Output of a DFT surrogate for materials that may not exist:

| compound | space group | functional | fraction of incident sunlight absorbed by an opaque specimen [%] |
|---|---|---|---|
| Ir₂HfY | P6₃/mmc | ML-DFT (r2SCAN) | 44.2 |
| RhPt₂Bi | Imma | ML-DFT (r2SCAN) | 39.3 |
| PrRhGe₂ | Cmcm | ML-DFT (r2SCAN) | 44.6 |
| Y₄Mg₃Ga₁₆ | P4/mmm | ML-DFT (r2SCAN) | 28.4 |